A fitted model's guesses for real and hypothetical materials (not calculations).

We ran ML-r²SCAN+rVV10 on a (001)-oriented surface of tetragonal AgBe2Mo3P5Sb in #129 and found that its electron work function is 4.47 eV.

When a (111)-oriented surface of cubic V8C (vanadium carbide) in #225 is calculated with ML-r2SCAN meta-GGA, the electron work function is 4.17 eV.

We ran ML-r2SCAN meta-GGA on a (201)-oriented surface of monoclinic Y-Ag-Zn compound Y8Ag2Zn in #12 and found that its electron work function is 3.10 eV.

When a (110)-oriented surface of tetragonal Zn-Sn-Pt-W compound Zn3SnPt3W21 in #115 is calculated with ML-r2SCAN meta-GGA, the electron work function is 4.61 eV.

When a (210)-oriented surface of cubic Ba2Ca6Fe14RhZn2 in #225 is calculated with ML-r2SCAN meta-GGA, the electron work function is 2.79 eV.

We ran ML-r2SCAN meta-GGA on a (001)-oriented surface of orthorhombic FeSi2 (iron disilicide) in #63 and found that its electron work function is 4.72 eV.

We ran ML-r²SCAN+rVV10 on the (010) surface of ZrBeB4 in Cmcm and found that its electron work function is 4.43 eV.

We ran ML-r2SCAN meta-GGA on the (10-11) surface of LaIn2 in P6/mmm and found that its electron work function is 3.68 eV.

We ran ML-r2SCAN meta-GGA on a (110)-oriented surface of tetragonal Cl2Na7Pd in #129 and found that its electron work function is 2.28 eV.

We ran ML-r²SCAN+rVV10 on the (10-10) surface of Mg in P63/mmc and found that its electron work function is 3.76 eV.

We ran ML-DFT (PBEsol) on a (001)-oriented surface of tetragonal Mn-Rh-Ga compound MnRhGa2 in #139 and found that its electron work function is 4.21 eV.

We ran ML-r2SCAN meta-GGA on the (013) surface of Sc3MgCo in P21/m and found that its electron work function is 3.43 eV.

We ran ML-r2SCAN meta-GGA on the (120) surface of CsLi2Zr3Se4S2 in Fddd and found that its electron work function is 3.23 eV.

We ran ML-r2SCAN meta-GGA on a (01-12)-oriented surface of rhombohedral Rh3N2 (rhodium nitride) in #166 and found that its electron work function is 4.97 eV.

When a (001)-oriented surface of tetragonal Ra-Ta-Os compound RaTa2Os in #129 is calculated with ML-r2SCAN meta-GGA, the electron work function is 2.39 eV.

When a (211)-oriented surface of tetragonal Ag6Ba3PdRhSc in #123 is calculated with ML-r²SCAN+rVV10, the electron work function is 2.85 eV.